ML-r2SCAN+rVV10 with HSE06 band edges predicts that Pr<sub>2</sub>O<sub>2</sub>Se(01-11)/AgInSe<sub>2</sub>(110) (remark: 4f levels left out) has a valence offset (film less substrate) of -0.3 eV.

ML-r2SCAN+rVV10 with HSE06 band edges predicts that R-3m RbSmSe2(10-14) on Pnma Sb2Se3(100) (remark: 4f levels left out) has a valence offset (film less substrate) of 0.2 eV.

ML-r2SCAN+rVV10 with HSE06 band edges predicts that SrSe(100)/WSe<sub>2</sub>(0001) has a valence offset (film less substrate) of 0.1 eV.

ML-r2SCAN+rVV10 with HSE06 band edges predicts that Pnma SrHfO3(101) on P-31m CdAs2O6(10-10) has a valence offset (film less substrate) of 1.7 eV.